Estimates from a network trained on simulations for known or invented materials (not first-principles results).

With ML-r²SCAN, we obtain for a (20-3) slab of K2Tl2Se2S (C2/m) a valence band maximum below the vacuum level of 4.19 eV.
With ML-r²SCAN, we obtain for a (211) slab of Gd3Sb5O12 (I-43m) a valence band maximum below the vacuum level of 5.11 eV.
Calculations on a (210) slab of TaO(AsO4) (Pnma) with ML-r²SCAN yield a valence band maximum below the vacuum level of 8.04 eV.
Calculations on a (0001) slab of K6Se2Te (R-3) with ML-r2SCAN+rVV10 yield a valence band maximum below the vacuum level of 3.16 eV.
With ML-r²SCAN, we obtain for a (001) slab of Bi2ZnZrO6 (P2_1) a valence band maximum below the vacuum level of 5.64 eV.
Calculations on a (011) slab of SrZnOSe (Pnma) with ML-r²SCAN yield a valence band maximum below the vacuum level of 4.94 eV.
With ML-r2SCAN+U+rVV10, we obtain for a (011) slab of IrNbV2O9F (P-1) a valence band maximum below the vacuum level of 7.63 eV.
Calculations on a (121) slab of Ba4CoTe4 (I4/m) with ML-r²SCAN yield a valence band maximum below the vacuum level of 3.44 eV.
Calculations on a (100) slab of PbCrO4 (I4_1/amd) with ML-r²SCAN yield a valence band maximum below the vacuum level of 7.24 eV.
With ML-r2SCAN+rVV10, we obtain for the (010) surface of K2CaMgP2 (Ibam) a valence band maximum below the vacuum level of 2.21 eV.
Calculations on a (001) slab of K2AsTe2 (P2_12_12_1) with ML-r2SCAN+rVV10 yield a valence band maximum below the vacuum level of 3.85 eV.
With ML-r²SCAN, we obtain for a (118) slab of Be8SiC5 (I-4m2) a valence band maximum below the vacuum level of 4.00 eV.
Calculations on a (103) slab of WMo2N6 (I4_1/amd) with ML-r2SCAN+rVV10 yield a valence band maximum below the vacuum level of 5.54 eV.
With ML-r2SCAN+rVV10, we obtain for a (001) slab of DyCuOSe (P4/nmm) (remark: 4f levels left out) a valence band maximum below the vacuum level of 5.19 eV.
Calculations on a (100) slab of Cd2TiGe2O8 (C2/m) with ML-r²SCAN yield a valence band maximum below the vacuum level of 5.86 eV.
Calculations on a (011) slab of α-Ba2P2O7 with ML-r2SCAN+rVV10 yield a valence band maximum below the vacuum level of 4.98 eV.